Surrogate-model predictions

At the estimated r2SCAN+rVV10 level, a rock-salt HoAs(100)/rhombohedral B₁₃C₂(0001) stack shows a work of separation of 2.23 J m⁻². According to estimated r2SCAN+rVV10, a paraelectric BaAl₂O₄(0001)/orthorhombic BeSiN₂(010) stack has a work of separation of 2.92 J m⁻². At the estimated r2SCAN+rVV10 level, Al₃Sc(111) on Nb₂O₅(100) (remark: this method failed a lab check: a work of adhesion's change between two substrates) shows a work of separation of 1.51 J m⁻². According to estimated r2SCAN+rVV10, a rutile IrO₂(100)/tetragonal Ir₃Si(101) stack has a work of separation of 2.78 J m⁻².